Surrogate-model predictions

Compound; Method; Work per unit area to separate the interface into two free surfaces [J m⁻²]
Pm-3n W(110) on P21/m HfTe3(001); estimated r²SCAN+rVV10; 2.1
cubic HoTe(100) covered by cubic RuAl(110); estimated r²SCAN+rVV10; 2.2